About these data: all values are estimated by a machine-learned model of the named method and are neither calculated nor measured. Some random noise has been added.

ML-hybrid DFT (HSE06) puts the binding energy E$_b$ (neutral defects, positive means attraction) for Ca on Si's site next to Se on Si's site in diamond cubic Si (Fd-3m) at about 2.6 eV.
We consider a complex of one vacancy and one Bi and three N on adjoining lattice sites in germanium (Ge) (remark: all defects neutral), for which the ML-hybrid DFT (HSE06) total cluster binding energy is about 7.01 eV.
For a system consisting of the Pt interstitial bound to a cluster of one Ga substituted next to a vacancy in silicon-I (remark: all defects neutral), the ML-hybrid DFT (HSE06) interstitial trapping energy is about 4.90 eV.
Q: What is the ML-hybrid DFT (HSE06) pairing energy for neutral defects (isolated defects minus complex) for substitutional Zr on the Ge site next to a B interstitial in zinc blende SiGe (ordered alloy phase)? A: about 1.5 eV.
What does ML-hybrid DFT (HSE06) give for the interstitial binding energy (relative to the existing neutral cluster and a distant neutral interstitial, positive if bound) of the complex formed when an interstitial Cl atom joins a dopant-vacancy complex of composition BV in diamond cubic Si? about 4.2 eV.
For a system consisting of the lanthanum–carbon complex (La_Ge–C_i) in α-germanium, the ML-hybrid DFT (HSE06) complex binding energy for neutral pair from neutral constituents (> 0 is attractive) is 1.98 eV.
In ML-hybrid DFT (HSE06), the trapping energy (energy released when the neutral cluster binds one more neutral interstitial) associated with a cluster of four S substituted next to a vacancy in germanium (Ge) after capturing an extra Fe atom between lattice sites is about 1.4 eV.
The ML-hybrid DFT (HSE06) prediction for the overall cluster binding energy (all species neutral, positive when more stable than the fully separated parts) of the dopant-decorated vacancy BSe3V in diamond cubic Si (Fd-3m) is 9.0 eV.
We report the ML-hybrid DFT (HSE06) E_b (positive means attraction) for neutral pair from neutral constituents for the copper–vacancy pair in silicon-I as about 2.0 eV.
In this work, the attachment energy (one extra neutral interstitial joining a neutral cluster, positive if bound) for W at an interstitial site held at a monovacancy with one Be substituted in its first shell in α-germanium at the ML-hybrid DFT (HSE06) level is 3.12 eV.
For reference, the ML-hybrid DFT (HSE06) interstitial binding energy (relative to the existing neutral cluster and a distant neutral interstitial, positive if bound) for the Co_i defect attached to the Se4V complex in diamond cubic Si (Fd-3m) is 0.9 eV.
Density functional theory with ML-hybrid DFT (HSE06) puts the total cluster binding energy for a dopant-vacancy complex of composition SBiV in Ge (germanium) (remark: all defects neutral) at 3.72 eV.
Question: For Cu on Si's site next to interstitial O in diamond cubic Si (Fd-3m), what is the binding energy (positive if bound) for neutral pair from neutral constituents in ML-hybrid DFT (HSE06)? Answer: 0.6 eV.
For Hf on Ge's site next to interstitial Ta in zinc-blende SiGe (F-43m, an ordered alloy), we find the ML-hybrid DFT (HSE06) binding energy of the complex (neutral pair from neutral constituents, positive = bound) to be 1.4 eV.
